Surrogate-model predictions

zinc-blende GaAs (space group F-43m), Ga_As-La_Ga complex | estimated HSE06 (remark: shallow levels aren't counted) | ε(-1/-2) − E_V 0.91 eV
α-Al2O3, Li on Al's site next to P on Al's site | estimated HSE06 (remark: shallow levels aren't counted) | ε(+1/0) referenced to the valence band edge 0.78 eV
hexagonal GaN, C on the Ga sublattice next to a single Si atom replacing N | surrogate HSE06 (remark: shallow levels aren't counted) | +4/+3 charge-state transition energy above the VBM 0.53 eV
wurtzite AlN (space group P63mc), first-neighbour pair formed by one P atom in place of a host N atom and the Ni interstitial | ML-predicted HSE06 (remark: shallow levels aren't counted) | transition level for +1/0 relative to the VBM 2.69 eV
crystalline InGaZnO4, with Ga and Zn ordered in rows, Si_Ga substitutional defect next to one Mg atom in place of a host In atom | ML-HSE06 (remark: shallow levels aren't counted) | (+1/0) level measured from the valence band maximum 0.22 eV
diamond, P on C's site next to interstitial Cr | estimated HSE06 (remark: shallow levels aren't counted) | +2/+1 charge-state transition energy above the VBM 2.23 eV
beta-Ga2O3, complex of Cu on the Ga site and an extra, interstitial Ga atom | ML-HSE06 (remark: shallow levels aren't counted) | thermodynamic charge transition level (+3/+2) from the valence band 0.24 eV
bromellite (BeO), complex of a Br atom occupying an O site and a missing O atom | estimated HSE06 (remark: shallow levels aren't counted) | E(-1/-3) − E_VBM 8.31 eV
hafnon (HfSiO4), Cl_O-Sc_Hf complex | estimated HSE06 (remark: shallow levels aren't counted) | thermodynamic charge transition level (+1/0) from the valence band 0.51 eV
bixbyite In2O3, complex of a F_i interstitial and an O_i interstitial | ML-HSE06 (remark: shallow levels aren't counted) | transition level above valence band (+1/0) 1.03 eV
monoclinic HfO2, B_Hf-Ba_Hf pair | ML-predicted HSE06 (remark: shallow levels aren't counted) | ε(-1/-3) referenced to the valence band edge 2.29 eV
hexagonal La2O3 (space group P-3m1), interstitial N beside substitutional Hf on the La sublattice | estimated HSE06 (remark: shallow levels aren't counted) | +3/+2 level, VBM-referenced 1.84 eV
rutile GeO2, complex of nitrogen replacing an oxygen atom and niobium in place of one germanium atom | ML-estimated HSE06 (remark: shallow levels aren't counted) | +1/0 charge-state transition energy above the VBM 1.37 eV
Cu2O (space group Pn-3m), nearest-neighbor pair of a Sn_Cu substitution and a Br atom occupying an O site | estimated HSE06 (remark: shallow levels aren't counted) | +2/+1 thermodynamic level (from VBM) 0.38 eV
anatase TiO2, C at an O site next to an extra, interstitial Cu atom | ML-estimated HSE06 (remark: shallow levels aren't counted) | +3/+2 level relative to the VBM 2.97 eV
monoclinic ZrO2, nearest-neighbour pair of C on the Zr sublattice and the Mg_Zr substitutional defect | estimated HSE06 (remark: shallow levels aren't counted) | position of the -2/-4 level above the VBM 4.49 eV
zinc-blende BAs, one Co atom in an interstitial position with the C_i defect as its nearest neighbour | ML-estimated HSE06 (remark: shallow levels aren't counted) | +1/0 thermodynamic level (from VBM) 1.45 eV
zinc-blende GaP, nearest-neighbor pair of a Zn atom occupying a Ga site and Zn at a Ga site | ML-HSE06 (remark: shallow levels aren't counted) | location of ε(-1/-2) above the valence band edge 0.33 eV
4H-SiC, 1NN complex of the P-on-C substitution with one Sc atom in place of a host C atom | ML-predicted HSE06 (remark: shallow levels aren't counted) | +2/+1 level, VBM-referenced 0.89 eV
zinc-blende InP (space group F-43m), B-on-In substitution immediately neighbouring Ti substituting for In | estimated HSE06 (remark: shallow levels aren't counted) | +1/0 level, VBM-referenced 1.01 eV
sinoite (Si2N2O), single Co interstitial as a nearest neighbour of substitutional Ga on the Si site | ML-estimated HSE06 (remark: shallow levels aren't counted) | 0/-1 level, VBM-referenced 5.61 eV
HfZrO4 (space group Pc), Mg_Hf-P_O pair, an ordered alloy | estimated HSE06 (remark: shallow levels aren't counted) | ε(+3/+1) − E_V 2.67 eV
c-BN, Se on N's site next to Se on N's site | ML-HSE06 (remark: shallow levels aren't counted) | transition level for +2/0 relative to the VBM 4.82 eV
rhombohedral LaAlO3, La substituting for Al as a nearest neighbour of Ti substituting for La | ML-estimated HSE06 (remark: shallow levels aren't counted) | ε(+3/+2) referenced to the valence band edge 0.35 eV